ZnGeP2 (110) (I-42d) covered by Ti3AlN (100) (Pm-3m) by ML-r²SCAN+rVV10 (remark: this method failed a lab check) -> interfacial work of separation 2.29 J/m2
TaB on InGaP2(110) by ML-r²SCAN with HSE06 band edges (remark: this method failed a lab check) -> n-type barrier height 0.77 eV